Rough figures, taken from calculations and perturbed at random

1. α-Al2O3, Zn at a site normally held by Al paired with Zr at a site normally held by Al at nearest-neighbour distance: approximate HSE06 binding energy (positive if they attract) (between neutral defects) 6.09 eV
2. monoclinic HfO2, tantalum atom occupying a hafnium site next to an Y_Hf substitution: approximate HSE06 binding energy associated with Ta_Hf(+1) + Y_Hf(-1) → Ta_Hf–Y_Hf(0) -0.38 eV
3. w-AlN, nearest-neighbour pair of one Hf atom in place of a host Al atom and S occupying one N site: approximate HSE06 energy gain upon Hf_Al(+1) + S_N(+1) → Hf_Al–S_N(+2) -0.78 eV
4. HfZrO4 in Pc, complex of tantalum in place of one hafnium atom and an extra, interstitial oxygen atom, an ordered alloy: approximate HSE06 charge-conserving binding energy for Ta_Hf(+1) + O_i(-2) → Ta_Hf–O_i(-1) 0.76 eV
5. silicon, substitutional S on the Si sublattice paired with Se at a Si site: approximate HSE06 binding energy, neutral complex from neutral partners 1.98 eV
6. β-Ga2O3 in C2/m, Ca_Ga-Si_Ga complex: approximate HSE06 binding energy (positive if they attract) (between neutral defects) 3.81 eV
7. 4H-SiC, Al in place of one Si atom next to interstitial C: approximate HSE06 binding energy (positive if they attract) (Fermi level at the conduction band's bottom) -0.66 eV
8. zinc-blende GaAs in F-43m, 1NN complex of Cu substituting for Ga with a single C atom replacing As: approximate HSE06 energy released by the reaction C_As(-1) + Cu_Ga(-1) → C_As–Cu_Ga(-2) -0.31 eV